Surrogate-model predictions

{"formula": "zinc-blende InP", "case": "La on In's site next to Zr on In's site", "xc": "ML-predicted HSE06", "pair binding energy (La_In(0) + Zr_In(+1) → La_In–Zr_In(+1)) [eV]": 0.03}
{"formula": "monoclinic HfO2", "case": "nearest-neighbour pair of the F interstitial and an interstitial Li atom", "xc": "ML-predicted HSE06", "binding energy with the Fermi level at the conduction band's bottom [eV]": 0.16}